Calculated results with some random noise added

zircon-type HfSiO4, interstitial molybdenum diffusion, q = +2, unpaired electrons: 2; approximate r2SCAN; [0 0 1] migration barrier: 1.37 eV
zircon-type ZrSiO4, interstitial vanadium diffusion, q = +2, unpaired electrons: 3; approximate r2SCAN; [0 0 1] migration barrier: 1.3 eV
hexagonal La2O3, interstitial vanadium diffusion, q = +2, unpaired electrons: 3; approximate r2SCAN (remark: The lowest form's or the saddle's largest moves, in the smaller cell and then in HSE06, add up to over 0.8 Å, so HSE06's value is less sure); E_m in the (0 0 1) plane: 1.78 eV
rhombohedral LiTaO3, interstitial bromine diffusion, q = +1; approximate r2SCAN; [1 2 -1] migration barrier: 1.69 eV
anatase TiO2, interstitial zirconium diffusion, q = +4; approximate HSE06; migration barrier for 3D percolation: 2 eV
zinc-blende BN, interstitial chlorine diffusion, q = -1; approximate r2SCAN (remark: The final single points moved r2SCAN's barrier by +0.13 eV, so it depends on the k-points, or on which electronic state a run finds; At the highest saddle the closed shell isn't the lowest electronic state; If the spin changes on the way, to 2 unpaired electrons, the barrier in r2SCAN in the smaller cell could be as low as 2.69 eV); migration barrier for 3D percolation: 2.97 eV